EuI12La6Os (space group #2) by ML-r2SCAN+rVV10 shifted to the HSE06 gap => absorption coefficient at 589 nm from direct transitions 5.5 per μm
O8RhS2Tl (space group #12) by ML-r2SCAN+U shifted to the HSE06 gap => absorption coefficient at 589 nm from direct transitions 0.0 per μm
Al2AuBi2Cs3 (space group #166) by ML-r2SCAN shifted to the HSE06 gap + spin-orbit coupling => absorption coefficient at 589 nm from direct transitions 26.3 per μm
O9Sb3Y (space group #11) by ML-r2SCAN shifted to the HSE06 gap => absorption coefficient at 589 nm from direct transitions 0.0 per μm